Machine-learning estimates, not calculations

| Crystal | Symmetry | Case | Theory | Remark | Result |
|---|---|---|---|---|---|
| anatase TiO2 | - | complex of silver replacing a titanium atom and yttrium on the titanium site | ML-predicted HSE06 | - | binding energy for Ag_Ti(-3) + Y_Ti(-1) → Ag_Ti–Y_Ti(-4) -0.2 eV |
| silicon | - | complex of a substitutional zinc impurity and vanadium at an interstitial site | ML-predicted HSE06 | - | complex binding energy for Zn_Si¹⁻ + vanadiumᵢ¹⁺ ⇌ (Zn_Si-vanadiumᵢ)⁰ (positive means attraction) 1.96 eV |
| hexagonal GaN | - | substitutional Y on the Ga site in the first coordination shell of F substituting for N | estimated HSE06 | - | energy lowering upon pairing, F_N(+2) + Y_Ga(0) → F_N–Y_Ga(+2) 0.51 eV |
| zinc-blende CdTe | F-43m | Al on Cd's site next to C on Te's site | ML-HSE06 | shallow levels aren't counted | thermodynamic charge transition level (+1/-1) from the valence band 0.17 eV |
| β-Si3N4 | - | nearest-neighbor pair of an Y atom occupying a Si site and an As_N substitution | ML-estimated HSE06 | shallow levels aren't counted | transition level above valence band (+2/+1) 0.76 eV |
| 4H-SiC | P63mc | one La atom in place of a host Si atom directly beside an extra N atom between lattice sites | ML-HSE06 | - | binding energy (positive if they attract) (Fermi level at the conduction band's bottom) -0.04 eV |
| beta-Ga2O3 | - | nearest-neighbour pair of the Lu-on-Ga substitution and a single Be atom replacing Ga | estimated HSE06 | - | equilibrium binding energy at mid-gap 0.21 eV |
| monoclinic ZrO2 | - | Ba_Zr-Sn_Zr complex | ML-predicted HSE06 | shallow levels aren't counted | E(-2/-4) − E_VBM 4.59 eV |